| Formula | Functional | Remark | Interfacial cleavage energy [J m⁻²] |
|---|---|---|---|
| baddeleyite-type ZrO2(−111)/Y(0001) interface | ML-r2SCAN+rVV10 | this method failed a lab check | 2.1 |
| Al(111) on O-ended PdCoO2(0001) (delafossite structure) | ML-r2SCAN+rVV10 | this method failed a lab check | 3.9 |
| Li(110) on KCl(001) (rock salt structure) | ML-r2SCAN+rVV10 | this method failed a lab check | 0.2 |
| LaPO4(001)/Al(001) interface | ML-r2SCAN+rVV10 | this method failed a lab check | 0.6 |
| NbC(110)/Cu(001) interface | ML-r2SCAN+rVV10 | this method failed a lab check | 3.5 |
| Nb2C(01−11)/CuZn(110) interface | ML-r2SCAN+rVV10 | this method failed a lab check | 3.0 |
| Zr-terminated Zr2SnC(0001)/Os(0001) interface | ML-r2SCAN+rVV10 | this method failed a lab check | 5.3 |
| Re(0001) on C(111) (diamond structure) | ML-r2SCAN+rVV10 | this method failed a lab check | 2.6 |
| PbF2(110)/TiAl(101) interface | ML-r2SCAN+rVV10 | this method failed a lab check | 1.5 |
| Ti-terminated Ti2SnC(0001)/Be(0001) interface | ML-r2SCAN+rVV10 | this method failed a lab check | 4.4 |
| Au(111) on ThO2(111) (fluorite structure) | ML-r2SCAN+rVV10 | this method failed a lab check | 0.8 |
| YF3(010)/Li(110) interface | ML-r2SCAN+rVV10 | this method failed a lab check | 0.5 |
| MoO2(−101)/Tl(0001) interface | ML-r2SCAN+rVV10 | this method failed a lab check | 0.6 |
| Y2Si2O7(110)/CuAu(101) interface | ML-r2SCAN+rVV10 | this method failed a lab check | 0.8 |
| YVO4(110)/Au(111) interface | ML-r2SCAN+rVV10 | this method failed a lab check | 0.5 |
| NaTaO3(010)/Ir(001) interface | ML-r2SCAN+rVV10 | this method failed a lab check | 0.8 |
| HfN(110)/K(110) interface | ML-r2SCAN+rVV10 | this method failed a lab check | 1.2 |
| RuAl(110) on MoN-ended MoN(11−20) (δ-MoN structure) | ML-r2SCAN+rVV10 | this method failed a lab check | 3.8 |
| BeO(11−20)/Cr(110) interface | ML-r2SCAN+rVV10 | this method failed a lab check | 1.1 |
| KCl(110)/NiAl(110) interface | ML-r2SCAN+rVV10 | this method failed a lab check | 0.3 |
| Al-terminated AlB2(0001)/Pd(111) interface | ML-r2SCAN+rVV10 | this method failed a lab check | 4.3 |
| W2C(101)/Ru(0001) interface | ML-r2SCAN+rVV10 | this method failed a lab check | 4.7 |
| Cu3Au(111) on HfSi2(111) (C49 structure) | ML-r2SCAN+rVV10 | this method failed a lab check | 2.5 |
| WB(110)/Tl(0001) interface | ML-r2SCAN+rVV10 | this method failed a lab check | 1.4 |
| LaOBr(001)/Ca(111) interface | ML-r2SCAN+rVV10 | this method failed a lab check | 0.3 |
| AlF3(11−20)/Au(001) interface | ML-r2SCAN+rVV10 | this method failed a lab check | 0.3 |
| Sc-terminated ScB2(0001)/Re(0001) interface | ML-r2SCAN+rVV10 | this method failed a lab check | 4.1 |
| Mg(0001) on HfC(001) (rock salt structure) | ML-r2SCAN+rVV10 | this method failed a lab check | 1.6 |
| Hf-terminated SrHfO3(101)/CuAu(101) interface | ML-r2SCAN+rVV10 | this method failed a lab check | 1.2 |
| Hf-terminated SrHfO3(101)/Tl(0001) interface | ML-r2SCAN+rVV10 | this method failed a lab check | 0.7 |
| Al-terminated Ti3AlC2(0001)/Cu(001) interface | ML-r2SCAN+rVV10 | this method failed a lab check | 3.4 |
| Bi(0001) on SrSnO3(001) (orthorhombic perovskite structure) | ML-r2SCAN+rVV10 | this method failed a lab check | 0.5 |